Surrogate-model predictions

SiC [P63mc], +1 state of Mn(i), 4H / estimated r2SCAN / migration enthalpy: 3.32 eV
h-BN, C_B-Cr_i pair / ML-estimated HSE06 (remark: shallow levels aren't counted) / energy of the +3/+2 transition below the conduction band bottom: 5.1 eV
zinc-blende InP, Zr interstitial, q = 0 / ML-HSE06 / diffusion barrier: 1.42 eV
CaF2 [Fm-3m], I in place of one F atom paired with Zn in place of one Ca atom / ML-HSE06 / binding energy, neutral complex from neutral partners: 1.45 eV
tetragonal ZrO2, Zn_int with charge 0 / estimated HSE06 / activation energy for migration: 1.33 eV
diamond, 1NN complex of K at an interstitial site with substitutional O on the C site / ML-estimated HSE06 (remark: shallow levels aren't counted) / transition level for +1/0 relative to the VBM: 2.34 eV
wurtzite BeO, Pd in interstitial configuration in charge state +2 / ML-estimated r2SCAN / migration barrier: 1.39 eV
quartz-type GeO2, complex of an As_O substitution and Zr replacing a Ge atom / ML-HSE06 (remark: shallow levels aren't counted) / location of ε(+5/+4) above the valence band edge: 0.4 eV
CdTe, Mo on interstitial sites, q = +2, zinc-blende / estimated r2SCAN / migration barrier: 0.87 eV
wurtzite GaN, Ge on Ga's site next to interstitial Co / ML-predicted HSE06 / binding energy (positive if they attract) (Ge_Ga(+1) + Co_i(+1) → Ge_Ga–Co_i(+2)): -0.54 eV
β-Ga2O3, N interstitial and Sc at a site normally held by Ga on neighbouring sites / ML-HSE06 (remark: shallow levels aren't counted) / transition level above valence band (+2/+1): 1.27 eV
2H-WSe2 [P63/mmc], complex of a Cl atom occupying a Se site and substitutional Ti on the W sublattice / ML-estimated HSE06 / stabilization energy of the pair in Cl_Se(+1) + Ti_W(-2) → Cl_Se–Ti_W(-1): 1.4 eV